1. SrCN2(01-12) on a BaZnF4(010) substrate: ML-r2SCAN+rVV10 with HSE06 band edges valence offset (film less substrate) 3.96 eV
2. orthorhombic copper antimonide Cu2Sb (Pnma): ML-r²SCAN plasma frequency 5.57 eV
3. TlScTe2 (R-3m): ML-GW (G₀W₀@r2SCAN) estimated band gap 0.91 eV
4. amorphous Si32H25C27N16 at 2.484 g/cm³: ML-r2SCAN+rVV10 (remark: a learned potential made the glass) formation energy -0.24 eV/atom